Machine-learning estimates, not calculations

When Pm-3m AuZn(100) on R-3m KLuS2(10-11) is calculated with estimated r²SCAN+rVV10 (remark: this method failed a lab check: work of separation), the W_sep is 0.61 J/m².
We ran estimated r²SCAN+rVV10 on CaAg (001) [Cmcm]/PbBi₂S₄ (001) [Pnma] (remark: this method failed a lab check: work of separation) and found that its W_sep is 1.98 J/m².
We ran estimated r²SCAN+rVV10 on Pt (111) [Fm-3m]/YAg (100) [Pm-3m] and found that its W_sep is 5.02 J/m².
We ran estimated r²SCAN+rVV10 on Pm-3m ScPt3(100) on I4/mmm Ca4P2O(001) (remark: this method failed a lab check: work of separation) and found that its W_sep is 1.98 J/m².
We ran estimated r²SCAN+rVV10 on HfRu (100) [Pm-3m]/Ir (110) [Fm-3m] and found that its W_sep is 6.02 J/m².
We ran estimated r²SCAN+rVV10 on ZnSiAs₂ (101) [I-42d]/AlAs (110) [F-43m] and found that its W_sep is 0.9 J/m².
We ran estimated r²SCAN+rVV10 on TaC (100) [Fm-3m]/HfB₂ (0001) [P6/mmm] and found that its W_sep is 4.23 J/m².
We ran estimated r²SCAN+rVV10 on ZrSiS (001) [P4/nmm]/K₂MgH₄ (001) [I4/mmm] (remark: this method failed a lab check: work of separation) and found that its W_sep is 0.32 J/m².
We ran estimated r²SCAN+rVV10 on P63/mmc Ti(0001) on Fm-3m Cu(100) and found that its W_sep is 4.27 J/m².
We ran estimated r²SCAN+rVV10 on Tl (0001) [P6₃/mmc]/Pr₂O₂Te (101) [I4/mmm] (remark: this method failed a lab check: work of separation) and found that its W_sep is 0.64 J/m².
We ran estimated r²SCAN+rVV10 on PaAs₂ (001) [P4/nmm]/W (111) [Im-3m] and found that its W_sep is 2.79 J/m².
When BAs (110) [F-43m]/TiS₃ (10-1) [P2₁/m] is calculated with estimated r²SCAN+rVV10, the W_sep is 0.9 J/m².
We ran estimated r²SCAN+rVV10 on LaSb (100) [Fm-3m]/GaPO₄ (10-12) [P3₁21] (remark: this method failed a lab check: work of separation) and found that its W_sep is 1.65 J/m².
We ran estimated r²SCAN+rVV10 on Mo (110)/TaN-terminated TaN (0001) (ε-TaN type) (remark: this method has passed no lab check, and failed one on pairs that react) and found that its W_sep is 3.81 J/m².
When NbGa₃ (001) [I4/mmm]/Nb₃Au (111) [Pm-3n] is calculated with estimated r²SCAN+rVV10, the W_sep is 3.39 J/m².
When TmTl (110) [Pm-3m]/AgInS₂ (101) [I-42d] is calculated with estimated r²SCAN+rVV10 (remark: this method failed a lab check: work of separation), the W_sep is 1.84 J/m².